Values estimated by a neural network for real and hypothetical materials (not first-principles results):

AgSi(SO4)2 (space group P2/m) was studied in ML-r²SCAN, where its width of the largest phonon bandgap equals 166 cm^-1.
Within ML-r²SCAN+rVV10, InCdCaTe4P (space group P2/m) is found to have a width of the largest phonon bandgap of 40 cm^-1.
Ba<sub>4</sub>Ru<sub>3</sub>HfO<sub>12</sub> (space group R-3m, no. 166) was studied in ML-r²SCAN+U, where its width of the largest phonon bandgap equals 58 cm^-1.
Within ML-r²SCAN, Sc(CO<sub>3</sub>)(OH) (space group P4<sub>2</sub>/mnm, no. 136) is found to have a width of the largest phonon bandgap of 2153 cm^-1.
Y<sub>2</sub>MgMnO<sub>6</sub> (space group P2<sub>1</sub>/c, no. 14) was studied in ML-r²SCAN+U, where its width of the largest phonon bandgap equals 19 cm^-1.
Cu<sub>2</sub>NbSc<sub>4</sub> (space group I-42m, no. 121) was studied in ML-r²SCAN+rVV10, where its width of the largest phonon bandgap equals 3 cm^-1.
Within ML-r²SCAN+U, Sr<sub>3</sub>In<sub>2</sub>(SeO<sub>3</sub>)<sub>6</sub> (space group R-3c, no. 167) is found to have a width of the largest phonon bandgap of 118 cm^-1.
Within ML-r²SCAN, Mg<sub>2</sub>ZrTiGe<sub>2</sub>O<sub>10</sub> (space group P-1, no. 2) is found to have a width of the largest phonon bandgap of 27 cm^-1.
ZrZn<sub>3</sub>Hg<sub>2</sub>Pt<sub>3</sub> (space group P1, no. 1) was studied in ML-r²SCAN, where its width of the largest phonon bandgap equals 11 cm^-1.
UAs<sub>2</sub>O<sub>6</sub> (space group C2/m, no. 12) was studied in ML-r²SCAN+rVV10, where its width of the largest phonon bandgap equals 53 cm^-1.
Cu<sub>2</sub>MgGeTe<sub>4</sub> (space group Pna2<sub>1</sub>, no. 33) was studied in ML-r²SCAN+rVV10, where its width of the largest phonon bandgap equals 45 cm^-1.
Within ML-r²SCAN, Pd9AuSn2 (space group P4/mmm) is found to have a width of the largest phonon bandgap of 0 cm^-1.
Within ML-r²SCAN+rVV10, Rb2S (space group Pnma) is found to have a width of the largest phonon bandgap of 14 cm^-1.
Within ML-r²SCAN, InMnVS<sub>4</sub> (space group Imma, no. 74) is found to have a width of the largest phonon bandgap of 3 cm^-1.
AsSeI (space group Pnma, no. 62) was studied in ML-r²SCAN+rVV10, where its width of the largest phonon bandgap equals 20 cm^-1.
Within ML-r²SCAN+rVV10, YbCd<sub>2</sub>Te<sub>3</sub> (space group Cc, no. 9) is found to have a width of the largest phonon bandgap of 8 cm^-1.
Rb<sub>2</sub>MnSiS<sub>4</sub> (space group Fddd, no. 70) was studied in ML-r²SCAN, where its width of the largest phonon bandgap equals 94 cm^-1.
InGaAgTe2Se2 (space group P-42m) was studied in ML-r²SCAN, where its width of the largest phonon bandgap equals 19 cm^-1.
V<sub>3</sub>Sc<sub>2</sub>N (space group P4<sub>1</sub>32, no. 213) was studied in ML-r²SCAN, where its width of the largest phonon bandgap equals 157 cm^-1.
Cu<sub>2</sub>ZnCdSe<sub>4</sub> (space group P-1, no. 2) was studied in ML-r²SCAN, where its width of the largest phonon bandgap equals 13 cm^-1.
Within ML-r²SCAN+U, Tl<sub>2</sub>V<sub>3</sub>O<sub>8</sub> (space group P4bm, no. 100) is found to have a width of the largest phonon bandgap of 207 cm^-1.
Within ML-r²SCAN, Sc<sub>3</sub>Se<sub>4</sub> (space group C2/m, no. 12) is found to have a width of the largest phonon bandgap of 3 cm^-1.
B5Sn7 (space group R3m) was studied in ML-r²SCAN, where its width of the largest phonon bandgap equals 204 cm^-1.
Cu3FeSe2S2 (space group Cmm2) was studied in ML-r²SCAN, where its width of the largest phonon bandgap equals 41 cm^-1.
Within ML-r²SCAN, ZnBi<sub>2</sub> (space group P4<sub>3</sub>2<sub>1</sub>2, no. 96) is found to have a width of the largest phonon bandgap of 14 cm^-1.
Within ML-r²SCAN, ZrZnBi<sub>2</sub> (space group I4/mcm, no. 140) is found to have a width of the largest phonon bandgap of 7 cm^-1.
Within ML-r²SCAN, OsMo<sub>2</sub>TeO<sub>9</sub> (space group P2<sub>1</sub>, no. 4) is found to have a width of the largest phonon bandgap of 77 cm^-1.
Within ML-r²SCAN, MnZrS3 (space group C2/m) is found to have a width of the largest phonon bandgap of 0 cm^-1.
Within ML-r²SCAN+rVV10, BaPbBr<sub>6</sub> (space group Pmma, no. 51) is found to have a width of the largest phonon bandgap of 14 cm^-1.
Within ML-r²SCAN, Ca<sub>2</sub>AuAsO<sub>6</sub> (space group P2<sub>1</sub>/c, no. 14) is found to have a width of the largest phonon bandgap of 26 cm^-1.
Tb2OSe2 (space group P21/c) was studied in ML-r²SCAN, where its width of the largest phonon bandgap equals 95 cm^-1.
Within ML-r²SCAN, ZnGaPS (space group R3m, no. 160) is found to have a width of the largest phonon bandgap of 33 cm^-1.